Ra2CrTaO6 [Fm-3m] was studied in ML-HSE06, where its estimated energy gap equals 4.06 eV.

LiLaBi4S10 [P-1] was studied in ML-r²SCAN, where its electron effective mass equals 0.55 m0.

Within ML-r²SCAN, Ca$_{6}$ZnIn [I4/mmm, #139] is found to have a formation energy per atom of -0.19 eV per atom.

a Lu$_{3}$Si$_{5}$ contact on AlSb(001) was studied in ML-r²SCAN, where its specific interface energy γ$_{i}$ equals 0.45 J/m².

Within ML-r²SCAN+rVV10, 65.4SiO$_{2}$·28.2B$_{2}$O$_{3}$·6.4TiO$_{2}$ glass (remark: a learned potential made the glass) is found to have a ΔE$_{f}$ of -2.81 eV per atom.

Within ML-r²SCAN+rVV10 with HSE06 band edges, Au(001) bonded to spinel-structured ZnGa$_{2}$O$_{4}$(001) is found to have an n-type barrier height of 1.55 eV.

Y5Si6 [Cmmm] was studied in ML-PBEsol, where its resistivity ρ at 300 K equals 34.2 μΩ·cm.

A (001) slab of CaGa$_{2}$Bi$_{6}$Pd$_{4}$ [Cm, #8] was studied in ML-r²SCAN+rVV10, where its specific surface energy equals 0.61 J/m².

ScV$_{2}$O$_{6}$ [Cm, #8] was studied in ML-r²SCAN+U, where its estimated energy gap equals 0.81 eV.

MgS/Al$_{x}$Ga$_{1-x}$As (x = 0.8125), pseudomorphic on GaAs(001) was studied in ML-HSE06+SOC (remark: this method failed a lab check), where its conduction band lineup (Al$_{0.8125}$Ga$_{0.1875}$As measured from MgS) equals -0.14 eV.

LiZnAsO$_{4}$ [I$\bar{4}$, #82] was studied in ML-HSE06, where its estimated energy gap equals 5.26 eV.

Within ML-PBEsol, ZrCrIn$_{5}$ [P4/mmm, #123] is found to have a shear modulus of elasticity of 30.7 GPa.

largely disordered La3Mg on amorphous SiO2 was studied in ML-r²SCAN (remark: a learned potential made the glass; this method failed a lab check), where its gate electrode EWF equals 3.09 eV.

Within ML-r²SCAN, La4HfBTe3N [C2/m] is found to have a resistivity ρ at 300 K of 96 μΩ·cm.

NaBiTeSe [R3m, #160] (temperature: 300) was studied in ML-r²SCAN+rVV10, where its κ$_{L}$ (avg., isotopically pure, 300 K, r2SCAN-BTE) equals 1.21 W/(m·K).

Within ML-r²SCAN, a (310) slab of Cs$_{5}$MgCuSb$_{2}$As$_{2}$ [C2, #5] is found to have an ionization potential of 2.16 eV.

Within ML-r²SCAN+rVV10, a neutral Te vacancy defect (Vac$_\text{Te}$) in TaReTe [F$\bar{4}$3m, #216] (under tellurium-rich conditions) is found to have a defect formation enthalpy ΔH$_{f}$ of 3.97 eV.

LuCoGe [Pnma, #62] was studied in ML-r²SCAN, where its shear modulus of elasticity equals 71 GPa.

K$_{x}$Ag$_{1-x}$NbO$_{3}$ (x = 0.5)/Ba$_{0.5}$Sr$_{0.5}$Zr$_{0.25}$Sn$_{0.75}$O$_{3}$, pseudomorphic on KNbO$_{3}$(001) was studied in an ML model of a dielectric-dependent hybrid+SOC (remark: this method failed a lab check), where its conduction band lineup (Ba$_{0.5}$Sr$_{0.5}$Zr$_{0.25}$Sn$_{0.75}$O$_{3}$ measured from K$_{0.5}$Ag$_{0.5}$NbO$_{3}$) equals 1.81 eV.

A F vacancy defect (Vac$_\text{F}$) in SrMgNiF$_{6}$ [P$\bar{3}$1c, #163] (in the growth environment that most promotes this defect) was studied in ML-r²SCAN with HSE06 band edges (remark: further charges may be stable), where its formation energy with the Fermi level at midgap equals 1.30 eV.

Within ML-r²SCAN with HSE06 band edges, I on O's site in Ca2PdO4 [Pbam] (remark: further charges may be stable) is found to have an ε(+/0) − E$_{v}$ of 1.57 eV.

Within ML-r²SCAN, Si$_{0.37}$Sr$_{0.37}$Sc$_{0.21}$Ti$_{0.05}$O$_{1.226}$N$_{0.2}$ glass (remark: a learned potential made the glass) is found to have a formation energy E$_{f}$ of -3.00 eV per atom.

Within ML-r²SCAN+U, VS$_{3}$O$_{9}$ [Cc, #9] is found to have a hole effective mass of 27.6 m0.

Cu2As on AlGaN2(0001) was studied in ML-r²SCAN with HSE06 band edges (remark: this method failed a lab check), where its n-type barrier height equals 1.59 eV.